Estimated by a model fitted to DFT

{"compound": "Ibam SiSe2(010) on Fdd2 Sr3As4(110)", "method": "estimated r2SCAN+rVV10", "W_sep [J/m2]": 0.39}
{"compound": "Pm-3m Pd3Sn(110) on I-42d CuInS2(110)", "method": "estimated r2SCAN+rVV10", "remark": "this method failed a lab check: work of separation", "W_sep [J/m2]": 1.88}
{"compound": "fcc Pt(110)/cubic SrTl(110) junction", "method": "estimated r2SCAN+rVV10", "W_sep [J/m2]": 3.52}
{"compound": "orthorhombic Ir₂Si(001)/rhombohedral Sr₂NBr(0001) junction", "method": "estimated r2SCAN+rVV10", "remark": "this method failed a lab check: work of separation", "W_sep [J/m2]": 0.45}
{"compound": "Fm-3m Al(110) on C2/m CuAl(10-1)", "method": "estimated r2SCAN+rVV10", "W_sep [J/m2]": 2.41}
{"compound": "tetragonal Pt₃Ge(101)/cubic SrHg(100) junction", "method": "estimated r2SCAN+rVV10", "W_sep [J/m2]": 2.65}
{"compound": "P4/mmm FePt(101) on P-3m1 Mg3Sb2(01-11)", "method": "estimated r2SCAN+rVV10", "remark": "this method failed a lab check: work of separation", "W_sep [J/m2]": 1.74}
{"compound": "P4/mmm NbRu(101) on Fm-3m SnTe(111)", "method": "estimated r2SCAN+rVV10", "remark": "this method failed a lab check: work of separation", "W_sep [J/m2]": 2.14}
{"compound": "orthorhombic Nb₂B₃(010)/δ-Ni₂Si(100) junction", "method": "estimated r2SCAN+rVV10", "W_sep [J/m2]": 4.88}
{"compound": "monoclinic Pt₃Si(10-1)/monoclinic Gd₃BiO₃(100) junction", "method": "estimated r2SCAN+rVV10", "remark": "this method failed a lab check: work of separation", "W_sep [J/m2]": 2.17}
{"compound": "hexagonal LaGa₂(0001)/ZrSi2-type HfGe₂(021) junction", "method": "estimated r2SCAN+rVV10", "W_sep [J/m2]": 2.48}
{"compound": "Pnma Ir2Si(001) on Fm-3m PaAs(100)", "method": "estimated r2SCAN+rVV10", "W_sep [J/m2]": 3.64}
{"compound": "tetragonal MoO₂(101)/trigonal Ag₂F(10-10) junction", "method": "estimated r2SCAN+rVV10", "W_sep [J/m2]": 1.65}
{"compound": "cubic K₂SnCl₆(100)/rhombohedral AlF₃(01-12) junction", "method": "estimated r2SCAN+rVV10", "W_sep [J/m2]": 0.38}
{"compound": "double perovskite Ca₃WO₆(10-1)/orthorhombic Sb₂Se₃(100) junction", "method": "estimated r2SCAN+rVV10", "W_sep [J/m2]": 0.45}
{"compound": "cubic LaSn₃(100)/cubic Ge(111) junction", "method": "estimated r2SCAN+rVV10", "remark": "this method failed a lab check: work of separation", "W_sep [J/m2]": 1.85}